Estimates, from a fitted model

For each compound: ML-estimated formation enthalpy [eV/atom]; ML-estimated melting point [K]; ML-estimated Knoop hardness [GPa]
Sb1.22Ge1.78O6 is -1.76, 1300, 7.2
Yb3ClO4 is -3.53, 2200, 6.1
Mn3Fe2(HfO4)3 is -2.75, 1800, 10.6
Ag3SCl0.3I0.7 is -0.21, 910, 0.54
Gd2Fe8Cu6O21 is -1.70, 1600, 9.4
Li4Tb2HN3 is -1.03, 1500, 7.6
BAgCl4 is -0.97, 390, 0.70
Na2Sm2TiGeC2O12 is -2.59, 1300, 5.0